At the ML-r2SCAN+rVV10 with HSE06 band edges level, the ML PtS2/PdBi2 interface (remark: this method failed a lab check) shows an n-type SBH of 0.61 eV.

According to ML-r2SCAN+rVV10 with HSE06 band edges, the ML PdS2/NiSi2(111) interface (remark: this method failed a lab check) has an n-type SBH of 0.69 eV.

At the ML-r2SCAN+rVV10 with HSE06 band edges level, the ML ZrNCl/Os(0001) interface (remark: this method failed a lab check) shows an n-type SBH of 0.36 eV.

At the ML-r2SCAN+rVV10 with HSE06 band edges level, monolayer Bi2Se3 on Sb(01-12) (remark: this method failed a lab check) shows an n-type SBH of -0.73 eV.

According to ML-r2SCAN+rVV10 with HSE06 band edges, the ML GaS/Ti2CCl2 interface (remark: this method failed a lab check) has an n-type SBH of 1.10 eV.

At the ML-r2SCAN+rVV10 with HSE06 band edges level, the ML MoTe2/IrO2(110) interface (remark: this method failed a lab check) shows an n-type SBH of 1.27 eV.

At the ML-r2SCAN+rVV10 with HSE06 band edges level, the ML Sb2Te3/1T-TaSe2 interface (remark: this method failed a lab check) shows an n-type SBH of 0.39 eV.

At the ML-r2SCAN+rVV10 with HSE06 band edges level, the ML HfS2/Sn(101) interface (remark: this method failed a lab check) shows an n-type SBH of 0.28 eV.

According to ML-r2SCAN+rVV10 with HSE06 band edges, monolayer GaSe on Ga(010) (remark: this method failed a lab check) has an n-type SBH of 1.03 eV.

According to ML-r2SCAN+rVV10 with HSE06 band edges, the ML antimonene/Ir(111) interface (remark: this method failed a lab check) has an n-type SBH of 0.98 eV.

According to ML-r2SCAN+rVV10 with HSE06 band edges, the ML MoSSe (Se side down)/Au(111) interface (remark: this method failed a lab check) has an n-type SBH of 0.92 eV.

At the ML-r2SCAN+rVV10 with HSE06 band edges level, the ML ZrS2/Ag(111) interface (remark: this method failed a lab check) shows an n-type SBH of 0.29 eV.